ordered AuGaSe1.5S0.5 (C2), gold-on-selenium antisite, at the chemical potential limit most favorable to the defect
functional: ML-r2SCAN with HSE06 band edges
remark: further charges may be stable
formation energy ΔE_f with the Fermi level at the center of the bandgap: 1.53 eV

SrIn2Se4 (Fddd), Mg on In's site, in the growth that favours it most
functional: ML-r2SCAN+rVV10 with HSE06 band edges
remark: further charges may be stable
formation energy ΔE_f with the Fermi level at the center of the bandgap: 0.32 eV

Tl2Ca(CO3)2 (R-3m), substitutional fluorine impurity at the oxygen site, at the chemical potential limit most favorable to the defect
functional: ML-r2SCAN with HSE06 band edges
remark: further charges may be stable
formation energy ΔE_f with the Fermi level at the center of the bandgap: 1.63 eV

BAlP2 (P-4m2), phosphorus interstitial, at the chemical potential limit most favorable to the defect
functional: ML-r2SCAN with HSE06 band edges
remark: further charges may be stable
formation energy ΔE_f with the Fermi level at the center of the bandgap: 4.19 eV

AgCu3O2 (R-3m), substitutional scandium impurity at the silver site, at the chemical potential limit most favorable to the defect
functional: ML-r2SCAN with HSE06 band edges
remark: further charges may be stable
formation energy ΔE_f with the Fermi level at the center of the bandgap: 4.14 eV

Sr12ScTaZn2O18 (P21), interstitial hydrogen atom
functional: an ML model of the study of a defect (r2SCAN, against HSE06's band edges)
remark: further charges may be stable
defect formation energy at mid-gap under the most favorable growth conditions: 0.34 eV

HfS2 (Fd-3m), In on Hf's site, in the growth that favours it most
functional: ML-r2SCAN with HSE06 band edges
remark: further charges may be stable
formation energy ΔE_f with the Fermi level at the center of the bandgap: 1.10 eV

Ba2Zr7O16 (R-3), substitutional niobium impurity at the zirconium site, at the chemical potential limit most favorable to the defect
functional: ML-r2SCAN with HSE06 band edges
remark: further charges may be stable
formation energy ΔE_f with the Fermi level at the center of the bandgap: -0.50 eV

ZrOSe (P213), interstitial H
functional: an ML model of the study of a defect (r2SCAN, against HSE06's band edges)
remark: further charges may be stable
defect formation energy at mid-gap under the most favorable growth conditions: 1.69 eV

Sr2YAg5S6 (C2/m), strontium-on-yttrium antisite, at the chemical potential limit most favorable to the defect
functional: ML-r2SCAN+rVV10 with HSE06 band edges
remark: further charges may be stable
formation energy ΔE_f with the Fermi level at the center of the bandgap: -0.16 eV

ordered Hf0.75Zr0.25O2 (I-42m), substitutional copper impurity at the hafnium site, at the chemical potential limit most favorable to the defect
functional: ML-r2SCAN with HSE06 band edges
remark: further charges may be stable
formation energy ΔE_f with the Fermi level at the center of the bandgap: 0.32 eV

ordered AlSb0.125As0.875 (F-43m), substitutional cobalt impurity at the aluminum site
functional: an ML model of the study of a defect (r2SCAN, against HSE06's band edges, with one trapped carrier's self-interaction removed)
remark: further charges may be stable
defect formation energy at mid-gap under the most favorable growth conditions: 1.83 eV

Bi14Mo5O36 (C2), interstitial H
functional: an ML model of the study of a defect (r2SCAN, against HSE06's band edges)
remark: further charges may be stable
defect formation energy at mid-gap under the most favorable growth conditions: 0.15 eV

CsHoCdTe3 (Cmcm), O on Te's site, in the growth that favours it most
functional: ML-r2SCAN+rVV10 with HSE06 band edges
remark: further charges may be stable
formation energy ΔE_f with the Fermi level at the center of the bandgap: 1.26 eV

Ca4RhTaO8 (Cmmm), Ta on Rh's site, in the growth that favours it most
functional: ML-r2SCAN with HSE06 band edges
remark: further charges may be stable
formation energy ΔE_f with the Fermi level at the center of the bandgap: 1.31 eV

half-Heusler TaRuSb, substitutional carbon impurity at the antimony site, at the chemical potential limit most favorable to the defect
functional: ML-r2SCAN with HSE06 band edges
remark: further charges may be stable
formation energy ΔE_f with the Fermi level at the center of the bandgap: 6.09 eV